Surrogate-model predictions

- P4/mmm TaRu(101) on I-42m Cu2CdSiTe4(103): surrogate r2SCAN+rVV10 (remark: this method failed a lab check: work of separation) interface separation energy 2.38 J/m^2
- film of CoSi2 (110) [Fm-3m] on SrSn2As2 (0001) [R-3m]: surrogate r2SCAN+rVV10 interface separation energy 1.31 J/m^2